Estimated by a model fitted to DFT

estimated HSE06 gives an interstitial O atom and the Te-on-O substitution on neighbouring sites in bixbyite In2O3 a E_B (neutral) of 0.73 eV.
ML-HSE06 gives the Ga_Al-C_i pair in α-Al2O3 (R-3c) a pair binding energy for a Fermi level at the conduction band's bottom of -0.23 eV.
surrogate HSE06 predicts that the Cl_C-N_Si pair in 4H-SiC has a neutral binding energy of 3.48 eV.
estimated HSE06 predicts that Mn on Sc's site next to interstitial H in cubic Sc2O3 (Ia-3) has a binding energy (positive if they attract) (between neutral defects) of 3.15 eV.